Calculated results with some random noise added

The H interstitial complexed with an O self-interstitial in o-hafnium oxide (Pca21) was studied in approximate HSE06, where its double donor level (+/2+) above E_v equals 0.38 eV. Within approximate HSE06, a Si-on-Al substitution complexed with an O self-interstitial in α-alumina (R-3c) is found to have a transition level (−/+) above E_v of 4.14 eV. Within approximate HSE06, a B-on-Si substitution complexed with a vacancy on the Si sublattice in 4H-silicon carbide (remark: B_Si–v_Si(-4) may not be converged; B_Si–v_Si can rearrange into a lower defect; v_Si can rearrange into a lower defect) is found to have an E_bind (positive = bound) for (B_Si–V_Si) (q = -4) formed from B_Si (q = -1) + V_Si (q = -3) of -0.88 eV.